crystal	symmetry	theory	mean sound speed [km/s]
YAl₃	Pm3̄m	ML-DFT (r2SCAN)	4.80
Mg2ScGaO5	Cmc21	ML-DFT (r2SCAN)	4.83